ML-r2SCAN+rVV10 predicts that Cu(111) bonded to NbSi₂(112̄1) (C40 structure) (remark: this method failed a lab check) has a work of interfacial separation per unit area of 3.20 J/m2.
ML-r2SCAN+rVV10 predicts that Pb(111) on MoSi2(001) (molybdenum disilicide structure) (remark: this method failed a lab check) has a work of interfacial separation per unit area of 1.41 J/m2.
ML-r2SCAN+rVV10 predicts that Al(111) bonded to RuO₂(101) (rutile structure) (remark: this method failed a lab check) has a work of interfacial separation per unit area of 3.49 J/m2.
ML-r2SCAN+rVV10 predicts that Cd(0001) on Na2O(111) (antifluorite structure) (remark: this method failed a lab check) has a work of interfacial separation per unit area of 0.52 J/m2.
ML-r2SCAN+rVV10 gives Y(0001) bonded to TeO₂(100) (paratellurite structure) (remark: this method failed a lab check) a work of interfacial separation per unit area of 5.33 J/m2.
ML-r2SCAN+rVV10 gives Cu₃Au(111) bonded to OsB₂(110) (ruthenium diboride structure) (remark: this method failed a lab check) a work of interfacial separation per unit area of 3.14 J/m2.
ML-r2SCAN+rVV10 predicts that Mo(110) bonded to OsO₂(101) (rutile structure) (remark: this method failed a lab check) has a work of interfacial separation per unit area of 4.19 J/m2.
ML-r2SCAN+rVV10 gives Mg(0001) on YF3(111) (β-YF3 structure) (remark: this method failed a lab check) a work of interfacial separation per unit area of 0.53 J/m2.